Output of a DFT surrogate (not simulated directly):

Calculations on RbNbBr3Cl3 (space group R3m) with ML-r2SCAN+rVV10 yield a hole effective mass mp* of 1.74 m_e.